# Output of a DFT surrogate for real and hypothetical materials (not first-principles results)

ML-r²SCAN+rVV10 run on amorphous Al66Si25Bi9 oxide (remark: a learned potential made the glass) finished: density = 3.6 g/cc
ML-r²SCAN+rVV10 run on monoclinic InZnGeAs3 (P21) finished: lattice contribution to the thermal conductivity at 300 K (directional average, single isotope per element, r2SCAN + BTE) = 13 W/mK